Estimates, from a fitted model

ML-estimated refraction index:
La2Te4S11 = 2.92
In0.7Sc0.3N = 2.65
MgAl2Se4 = 2.38
BeAlGeO4(OH) (space group P21/c) = 1.71
NaAlS2 = 1.98
La2B5F21 = 1.35
NaCoAsSe4 (space group P21/c) = 2.85
Cs0.2K1.8MnCl6 = 1.95
Na6Sn4IF17 = 1.51
Be2SnO4 (space group R-3) = 1.82
P0.4Ta0.6BO4 = 1.80
KCoCl3 = 1.68
MgSrCuF6 = 1.42
Li2WO6H4 = 1.63
Na3TlTe3 = 2.85
Sr3Sc2(OH)12 = 1.66
SrTa2Co4O12 = 2.53
RbFeGe3O8 (space group P-1) = 1.74
Cs2Co2S3O12 = 1.60
Rb3Zr4Ag2F23 = 1.46
K2TeO6H4 = 1.56
Zr2Ni3I2O12 = 2.07
Sr2CaVAsO8 = 1.80
Ba2Sc2Fe4O11 = 2.23
Ta0.75Ir0.25O2 (space group Pna21) = 2.49
Al3.6Gd0.4GeO8 = 1.77
Sn2SN2 = 2.89
Cu0.48Li0.52GaS2 = 2.34
AlBrO (space group Pmmn) = 1.81
V2HfH6O10 = 1.83
Na6Se2IO8F = 1.59
CsAlSnS4 = 2.03